Estimated by a model fitted to DFT

[ML-predicted r²SCAN+rVV10] HfRu (100)/GaP (110) (remark: this method failed a lab check: work of separation): W_sep = 3.35 J/m²
[ML-predicted r²SCAN+rVV10] PdCoO2 (0001)/V3Ge (110): W_sep = 5.64 J/m²